Estimates for ideal, clean interfaces

| compound | method | remark | interface separation energy [J m-2] |
|---|---|---|---|
| Th(111)/RbHoO2(0001) interface | estimated r2SCAN+rVV10 | this method failed a lab check: work of separation | 0.25 |
| BaCl2(100)/Ca3SnO(100) interface | estimated r2SCAN+rVV10 | - | 0.64 |
| Zr5Te4(100)/Zn2V2O7(021) interface | estimated r2SCAN+rVV10 | this method failed a lab check: work of separation | 1.27 |
| BaCl2(001)/CdTe(111)A interface | estimated r2SCAN+rVV10 | - | 0.5 |
| Fm-3m YSe(100) on R-3m NaRhO2(0001) | estimated r2SCAN+rVV10 | this method failed a lab check: work of separation | 0.36 |
| Fm-3m Co2MnSn(100) on I41/amd Sn(101) | estimated r2SCAN+rVV10 | - | 3 |
| Pm-3m SrTl(100) on Fm-3m Co(100) | estimated r2SCAN+rVV10 | - | 2.25 |
| Ca4Sb2O(001)/InSb(100) interface | estimated r2SCAN+rVV10 | - | 0.71 |
| I4/mcm V5Si3(100) on Pm-3n Mo3Si(100) | estimated r2SCAN+rVV10 | - | 5.25 |
| Cmcm VB(010) on P63/mmc Tb(0001) | estimated r2SCAN+rVV10 | - | 3.9 |
| Li(100)/Rh(111) interface | estimated r2SCAN+rVV10 | - | 2.94 |
| CrB4(101)/KH(100) interface | estimated r2SCAN+rVV10 | this method failed a lab check: work of separation | 0.86 |
| Al(110)/Mo3Si(110) interface | estimated r2SCAN+rVV10 | - | 4.67 |
| NbB2(10-11)/Te2SO7(110) interface | estimated r2SCAN+rVV10 | this method failed a lab check: work of separation | 1.35 |
| Y2C(10-14)/ZrN(100) interface | estimated r2SCAN+rVV10 | - | 2.01 |
| Ni3Si(110)/InP(110) interface | estimated r2SCAN+rVV10 | this method failed a lab check: work of separation | 3.19 |